Estimated by a model fitted to DFT

1. wurtzite AlN, nearest-neighbour pair of Zr on the Al sublattice and the C_Al substitutional defect: ML-predicted HSE06 binding energy of the pair in charge state -1 1.94 eV
2. diamond cubic Si, Se on Si's site next to interstitial Fe: ML-predicted HSE06 binding energy (positive if they attract) (Se_Si(+1) + Fe_i(+1) → Se_Si–Fe_i(+2)) 0.16 eV
3. MgO (Fm-3m), interstitial Cr next to interstitial Mn: estimated HSE06 binding energy (positive if they attract) (Cr_i(+1) + Mn_i(0) → Cr_i–Mn_i(+1)) 0.8 eV
4. cubic BN, vanadium in an interstitial position complexed with Cl in an interstitial position: ML-estimated HSE06 hybrid DFT binding energy (positive if they attract) (Fermi level at the valence band's top) -1.37 eV
5. bulk 2H-MoS2, complex of a P atom occupying a S site and an extra, interstitial N atom: surrogate HSE06 binding energy (positive if they attract) (P_S(-1) + N_i(+1) → P_S–N_i(0)) 1.36 eV
6. β-Ga2O3, complex of a single Ga vacancy and the Li-on-Ga substitution at nearest-neighbour separation: estimated HSE06 energy gain upon Li_Ga(-2) + v_Ga(-2) → Li_Ga–v_Ga(-4) -0.81 eV
7. α-Al2O3, Cl_i defect as a nearest neighbour of the Ta-on-Al substitution: ML-HSE06 binding energy of the neutral pair 2.98 eV
8. crystalline InGaZnO4, with Ga and Zn ordered in rows, Sn-on-Zn substitution adjacent to the Be_i defect: ML-estimated HSE06 pair binding energy for a Fermi level at the valence band's top -1.45 eV
9. 4H-SiC, complex of interstitial F and an extra, interstitial N atom: estimated HSE06 association energy for F_i(+1) + N_i(+1) → F_i–N_i(+2) 1.7 eV
10. baddeleyite-type HfO2, Nb occupying one Hf site next to Ti substituting for Hf: ML-HSE06 binding energy of the +2 complex -0.1 eV
11. β-Si3N4, complex of a single Ge atom replacing Si and the Re-on-Si substitution at nearest-neighbour separation: estimated HSE06 binding energy associated with Ge_Si(0) + Re_Si(0) → Ge_Si–Re_Si(0) 0.04 eV
12. SiGe, ordered as zinc blende (the real alloy is random), 1NN complex of N occupying one Ge site with P substituting for Si: ML-estimated HSE06 stabilization energy of the pair in N_Ge(-1) + P_Si(+1) → N_Ge–P_Si(0) 1.22 eV